Surrogate-model predictions

[ML-estimated HSE06] diamond cubic elemental silicon, pair made of a substitutional Mn dopant and a substitutional N dopant (remark: shallow levels aren't counted): transition level ε(0/+1) measured from the VBM = 0.09 eV
[surrogate HSE06] antiferrodistortive strontium titanium trioxide, pair made of La at the Sr position and S at the O position: E_b for Fermi level at the host's own trapped hole's level (positive if bound) = -0.27 eV